Machine-learning estimates for real and hypothetical materials (not simulated directly):

ML-r²SCAN+rVV10 with HSE06 band edges run on F-43m BP(110) on Cmcm La3TaO7(001) finished: hole barrier from BP into La3TaO7 = 2.4 eV
ML-r²SCAN+rVV10 with HSE06 band edges run on rhombohedral BaB2O4(11-20) covered by rhombohedral GeTe(11-20) finished: hole barrier from GeTe into BaB2O4 = 3.8 eV
ML-r²SCAN+rVV10 with HSE06 band edges run on P21/c Bi2O3(010) on P63/mmc YCuO2(11-20) finished: hole barrier from Bi2O3 into YCuO2 = -0.6 eV
ML-r²SCAN+rVV10 with HSE06 band edges run on Fm-3m CaF2(111) on Fddd Ag2SO4(001), fit 2 finished: hole barrier from CaF2 into Ag2SO4 = -3.0 eV
ML-r²SCAN+rVV10 with HSE06 band edges run on cubic ZnSe(110) covered by trigonal SnS2(0001) finished: hole barrier from SnS2 into ZnSe = -1.2 eV
ML-r²SCAN+rVV10 with HSE06 band edges run on hexagonal BN(0001) covered by cubic Rb2Te(111) finished: hole barrier from Rb2Te into BN = 3.1 eV
ML-r²SCAN+rVV10 with HSE06 band edges run on tetragonal Ba2PbO4(112) covered by cubic BaSnO3(100) finished: hole barrier from BaSnO3 into Ba2PbO4 = -0.5 eV
ML-r²SCAN+rVV10 with HSE06 band edges run on monoclinic GdTaO4(001) covered by tetragonal PrOI(001) (remark: 4f levels left out) finished: hole barrier from PrOI into GdTaO4 = 1.4 eV
ML-r²SCAN+rVV10 with HSE06 band edges run on orthorhombic Ag2GeS3(110) covered by tetragonal CsAuCl3(112) finished: hole barrier from CsAuCl3 into Ag2GeS3 = -0.4 eV
ML-r²SCAN+rVV10 with HSE06 band edges run on Fm-3m LiBr(100) on I-42d CuInS2(101) finished: hole barrier from LiBr into CuInS2 = -1.8 eV
ML-r²SCAN+rVV10 with HSE06 band edges run on cubic BaSnO3(100) covered by tetragonal Ba2HfS4(001) finished: hole barrier from Ba2HfS4 into BaSnO3 = 1.5 eV
ML-r²SCAN+rVV10 with HSE06 band edges run on trigonal BaSb2O6(10-12) covered by orthorhombic Mg2SiO4(101) finished: hole barrier from Mg2SiO4 into BaSb2O6 = 0.9 eV
ML-r²SCAN+rVV10 with HSE06 band edges run on cubic SnF3(100) covered by monoclinic BiSe2(100), coincidence cell 2 finished: hole barrier from BiSe2 into SnF3 = 2.2 eV
ML-r²SCAN+rVV10 with HSE06 band edges run on cubic Si(110) covered by monoclinic InGa3N4(010) [wurtzite (11-20)], coincidence cell 4 finished: hole barrier from InGa3N4 into Si = -1.4 eV
ML-r²SCAN+rVV10 with HSE06 band edges run on tetragonal ZrO2(100) covered by tetragonal AlGaAs2(100) [zincblende (110)], coincidence cell 2 finished: hole barrier from AlGaAs2 into ZrO2 = 4.0 eV
ML-r²SCAN+rVV10 with HSE06 band edges run on tetragonal TmOI(001) covered by orthorhombic RuAl2(001) (remark: 4f levels left out) finished: hole barrier from RuAl2 into TmOI = 3.2 eV
ML-r²SCAN+rVV10 with HSE06 band edges run on F-43m AlSb(110) on C2/m As2Te3(100) finished: hole barrier from AlSb into As2Te3 = 0.2 eV
ML-r²SCAN+rVV10 with HSE06 band edges run on I-42m Ag2BaGeS4(001) on P63/mmc MoTe2(0001) finished: hole barrier from Ag2BaGeS4 into MoTe2 = -0.1 eV
ML-r²SCAN+rVV10 with HSE06 band edges run on rhombohedral NaYS2(0001) covered by cubic MgO(100), coincidence cell 3 finished: hole barrier from MgO into NaYS2 = -1.7 eV
ML-r²SCAN+rVV10 with HSE06 band edges run on rhombohedral GeSb2Te4(0001) covered by orthorhombic SiSe2(100) finished: hole barrier from SiSe2 into GeSb2Te4 = -1.6 eV
ML-r²SCAN+rVV10 with HSE06 band edges run on rhombohedral LiCoO2(10-14) covered by cubic Sr3BiN(110) finished: hole barrier from Sr3BiN into LiCoO2 = 2.7 eV
ML-r²SCAN+rVV10 with HSE06 band edges run on tetragonal Tb2O2Te(101) covered by orthorhombic MgB7(010) (remark: 4f levels left out) finished: hole barrier from MgB7 into Tb2O2Te = 0.2 eV
ML-r²SCAN+rVV10 with HSE06 band edges run on rhombohedral KLuS2(10-11) covered by tetragonal Ga2AsP(100) [zincblende (110)] finished: hole barrier from Ga2AsP into KLuS2 = 1.2 eV
ML-r²SCAN+rVV10 with HSE06 band edges run on cubic Si(111) covered by orthorhombic PdF4(110) finished: hole barrier from PdF4 into Si = -1.5 eV
ML-r²SCAN+rVV10 with HSE06 band edges run on SnSe(100) (Pnma) covered by cubic RbH(100) finished: hole barrier from RbH into SnSe = -0.7 eV
ML-r²SCAN+rVV10 with HSE06 band edges run on tetragonal CdZnTe2(001) [zincblende (100)] covered by cubic MgAl2O4(110) finished: hole barrier from MgAl2O4 into CdZnTe2 = -3.3 eV
ML-r²SCAN+rVV10 with HSE06 band edges run on tetragonal GeO2(100) covered by cubic AlSb(111)A finished: hole barrier from AlSb into GeO2 = 3.5 eV
ML-r²SCAN+rVV10 with HSE06 band edges run on tetragonal CuInSe2(110) covered by cubic TaRuSb(110) finished: hole barrier from TaRuSb into CuInSe2 = 0.4 eV
ML-r²SCAN+rVV10 with HSE06 band edges run on hexagonal GaN(11-20) covered by cubic SrMnO3(100) finished: hole barrier from SrMnO3 into GaN = -0.6 eV
ML-r²SCAN+rVV10 with HSE06 band edges run on orthorhombic CsPbBr3(010) covered by hexagonal MnTe(10-10) finished: hole barrier from MnTe into CsPbBr3 = 0.8 eV
ML-r²SCAN+rVV10 with HSE06 band edges run on trigonal SrMg2N2(10-11) covered by orthorhombic CoAsS(120) finished: hole barrier from CoAsS into SrMg2N2 = -0.4 eV
ML-r²SCAN+rVV10 with HSE06 band edges run on hexagonal WSe2(0001) covered by tetragonal ZnGeAs2(100), coincidence cell 2 finished: hole barrier from ZnGeAs2 into WSe2 = 0.4 eV